- AgMg2AlS4 [I-42m, #121], (001) surface plane, from the bulk band edges: ML-r2SCAN VBM depth below vacuum 7.34 eV
- KC3O4N5 [P21/c, #14], (111) surface plane, from the bulk band edges: ML-HSE06 VBM depth below vacuum 7.40 eV
- K4Ti3S14 [C2/c, #15], (010) surface plane, from the bulk band edges: ML-HSE06 VBM depth below vacuum 4.85 eV
- Zn2Se3O8 [C2/c, #15], (10-1) surface plane, from the bulk band edges: ML-HSE06 VBM depth below vacuum 7.78 eV
- NaLiB12C2 [Pmm2, #25], (111) surface plane, from the bulk band edges: ML-HSE06 VBM depth below vacuum 5.24 eV
- Hf2Sc3Cu2O10 [P2], (001) surface, from the bulk band edges: ML-HSE06 VBM depth below vacuum 6.42 eV
- Ba3Hf2Se7 [I4/mmm, #139], (101) surface plane, from the bulk band edges: ML-r2SCAN+rVV10 VBM depth below vacuum 4.79 eV
- GdPtF7 [P21/c, #14], (011) surface plane, from the bulk band edges: ML-r2SCAN VBM depth below vacuum 9.06 eV
- Mg2La2ZnW2O12 [R-3], (10-17) surface, from the bulk band edges: ML-r2SCAN VBM depth below vacuum 7.11 eV
- K2Mn7Si2Se4O22 [P-1, #2], (001) surface plane, from the bulk band edges: ML-r2SCAN VBM depth below vacuum 4.43 eV
- Cs2OsO5 [Fmm2, #42], (110) surface plane, from the bulk band edges: ML-r2SCAN VBM depth below vacuum 4.81 eV
- Cu2GaAlS4 [I-42m], (101) surface, from the bulk band edges: ML-r2SCAN+rVV10 VBM depth below vacuum 5.39 eV